Estimates from a network trained on simulations for materials that may not exist (not calculations)

With ML-r2SCAN+rVV10, we obtain for cubic SrMg(110) grown on tetragonal AgAlS<sub>2</sub>(101) (remark: this method failed a lab check) a W<sub>sep</sub> of 1.60 J/m2.
With ML-hybrid DFT (HSE06), we obtain for iron incorporated on the potassium sublattice in CsK<sub>2</sub>InCl<sub>4</sub> in P2/m (remark: further charges may be stable) a (0/-) charge transition level above the VBM of 3.77 eV.
With ML-r2SCAN with hybrid band edges, we obtain for amorphous Sc0.6Zr0.4O1.7 on monolayer WSe2 (remark: a learned potential made the glass; this method failed a lab check) a conduction band offset (insulator minus the semiconductor) of 1.65 eV.
Calculations on the SrCdInS2(10-14) surface in R-3m with ML-DFT (r2SCAN) yield a surface energy of 0.33 J/m2.
With ML-DFT (r2SCAN), we obtain for Ni<sub>3</sub>Sn<sub>4</sub> on top of BAs(001) an areal energy density of the interface of 0.86 J/m2.
Calculations on Y7GdO12 in I212121 with ML-DFT (r2SCAN) (remark: without LO-TO splitting) yield a highest-frequency Γ mode without LO–TO splitting of 585 1/cm.
Calculations on MnZnF6 in R-3 with ML-DFT (r2SCAN) yield an electronic dielectric permittivity ε<sub>el</sub> (r2SCAN meta-GGA) of 2.93.
Calculations on NbV<sub>3</sub>O<sub>8</sub> in C2/m with ML-hybrid DFT (HSE06) yield an optical dielectric constant of 5.34.
Calculations on two-layer VSbSe<sub>4</sub> with ML-r2SCAN+rVV10 (remark: this method failed a lab check) yield a work of separation W<sub>sep</sub> of 0.307 J/m2.
With ML-r2SCAN+rVV10, we obtain for a-Al<sub>2</sub>O<sub>3</sub>-SiO<sub>2</sub>-Lu<sub>2</sub>O<sub>3</sub>-BaO (molar ratio 38.8:32.6:16.3:12.4) (remark: a learned potential made the glass) a dens. of 4.52 g/cm^3.
Calculations on cubic Pd<sub>3</sub>Sn(100) on tetragonal BiOF(001) with ML-r2SCAN+rVV10 with HSE06 band edges (remark: this method failed a lab check) yield an electron Schottky barrier of 1.16 eV.
Calculations on Ti<sub>6</sub>ON<sub>5</sub> (10-1) in C2/m with ML-DFT (r2SCAN) yield a surface energy of 1.49 J/m2.
Calculations on the Mg(10-10)–monolayer GaS interface with ML-r2SCAN+rVV10 yield an unrelaxed work of separation W<sub>sep</sub> of 0.28 J/m2.
With ML-DFT (r2SCAN), we obtain for oxygen in aluminum at 400 K a Gibbs free energy of grain boundary segregation of -0.37 eV.
With ML-DFT (r2SCAN), we obtain for Ag6Pd3F14 in P3 a formation energy from the elements of -1.32 eV/atom.
With ML-DFT (r2SCAN), we obtain for Zr<sub>3</sub>NiP in I4/m an incompressibility of 140 GPa.
With ML-r2SCAN+rVV10, we obtain for amorphous Ge23Sb29Sn36Se12 (remark: a learned potential made the glass) a formation energy per atom (E<sub>form</sub>) of 0.06 eV/atom.
With ML-r2SCAN+rVV10 with HSE06 band edges, we obtain for the La-terminated La<sub>2</sub>SiO<sub>5</sub>(010) (X1 oxyorthosilicate structure)/Ni(001) interface an electron Schottky barrier of 2.45 eV.
Calculations on CuGaSe<sub>3</sub> (100) in Pnma with ML-DFT (r2SCAN) yield a surface energy of 0.16 J/m2.
With ML-DFT (r2SCAN), we obtain for V2Ni8Ge in C2/m a plasma frequency ω<sub>p</sub> of 2.33 eV.
Calculations on BaMgGe<sub>2</sub>O<sub>6</sub> (24-1) in C2/c with ML-DFT (r2SCAN) yield a surface energy of 0.86 J/m2.
With ML-r2SCAN+rVV10, we obtain for Fm-3m LiI(100) on Pm-3m BaSnO3(110) (remark: this method failed a lab check) a W<sub>sep</sub> of 0.80 J/m2.
With ML-HSE06 + SOC, we obtain for the Si<sub>0.53125</sub>Ge<sub>0.40625</sub>Sn<sub>0.0625</sub>/Al<sub>0.0625</sub>Ga<sub>0.9375</sub>P<sub>0.875</sub>Sb<sub>0.125</sub> heterojunction grown on GaAs(110) (remark: this method failed a lab check) a CBM of the second layer relative to the first layer of 0.34 eV.
With ML-r2SCAN+rVV10, we obtain for bilayer Sc2GeI2 (remark: this method failed a lab check) a work of separation W<sub>sep</sub> of 0.249 J/m2.